| Compound | Theory | Remark | Result |
|---|---|---|---|
| NiZn/diamond (111) interface | ML-DFT (r2SCAN) | - | interface energy per unit area 3.54 J/m² |
| rhombohedral KErTe2 (0001)/rhombohedral RbHoSe2 (0001) junction, lattice match 2 | ML-r²SCAN+rVV10 | this method failed a lab check | work of separation W_sep 1.05 J/m² |